Estimated by a model fitted to DFT

ML-predicted HSE06 predicts that the F_O-N_O pair in bixbyite Sc2O3 has an energy gain upon F_O(+1) + N_O(+2) → F_O–N_O(+3) of -0.41 eV.